Machine-learning estimates for real and hypothetical materials (not first-principles results)

Sm2RhAl4Ge2 (I4/mmm), (001) surface by an ML model of the study of adsorption in HSE06 (starting from r2SCAN's structures) => HSE06 ΔE_ads(O) -1.05 eV
lutetium niobate (110)/calcium fluoride (110) stack by ML-r2SCAN+rVV10 with HSE06 band edges => hole barrier from LuNbO4 into CaF2 2.77 eV
PbRhWO6 (P-1) by ML-r2SCAN+U => estimated bandgap energy 0.19 eV
film of Ba0.8Ge0.2O2.1 on germanium by ML-r2SCAN with hybrid band edges (remark: a learned potential made the glass; this method failed a lab check) => ΔEc (Ba0.8Ge0.2O2.1 relative to Ge) 2.31 eV